rhombohedral Li3TbTe3 (R-3) by ML-DD-r²SCANH with spin-orbit coupling (remark: 4f levels left out) → lowest direct band-to-band transition energy minus band gap in DD-r2SCANH 0.420 eV
triclinic S2O3F2 (P-1) by ML-r²SCAN and r²SCAN+rVV10 → max. polar LO freq. 1247 1/cm